Q: What does ML-RPBE give for the (130) Sr2AuAl surface (Cmcm)?
A: The DFT-RPBE adsorption energy E_ads of O is -2.31 eV.

Q: What does ML-RPBE give for the (111) TaNi6Be surface (Fm-3m)?
A: The DFT-RPBE adsorption energy E_ads of C is 2.23 eV.

Q: What does ML-RPBE give for the (111) YIr2Ge2 surface (Fddd)?
A: The DFT-RPBE CH3 adsorption energy is 0.50 eV.

Q: What does ML-r2SCAN give for the (010) surface of TmMg2Au (Cmcm)?
A: The adsorption energy E_ads of O at the r2SCAN level is -2.91 eV.

Q: What does an ML model of the study of adsorption in HSE06+D4 (starting from r2SCAN's structures) give for the (10-10) Pr2Ni12As7 surface (P-6)?
A: The energy change on oxygen adsorption using the HSE06 hybrid functional with Grimme's D4 dispersion is -0.51 eV.

Task: estimate the ML-RPBE result for the (021) surface of Gd2Ni3 (Cmce).
Answer: DFT-RPBE adsorption energy E_ads of O -2.06 eV

Q: What does ML-r2SCAN give for the (001) Pd6CuAs surface (C2/m)?
A: The adsorption energy E_ads of N at the r2SCAN level is 0.64 eV.

Task: estimate the ML-r2SCAN result for the (100) Mg4As3S surface (I4/mmm).
Answer: adsorption energy E_ads of H at the r2SCAN level -0.09 eV

Q: What does ML-r2SCAN give for the (011) Y3MoI7 surface (C222_1)?
A: The adsorption energy E_ads of C at the r2SCAN level is 3.45 eV.

Task: estimate the ML-RPBE result for the (100) Zr2Ti3Ir4 surface (P2_1/c).
Answer: DFT-RPBE OH adsorption energy -1.66 eV

Q: What does ML-r2SCAN give for the (100) NdPdMg surface (Pnma)?
A: The r²SCAN adsorption energy of H2O is -0.91 eV.

Task: estimate the ML-r2SCAN result for the (031) Pd5Al2Si surface (Pbam).
Answer: r²SCAN adsorption energy of CO -1.24 eV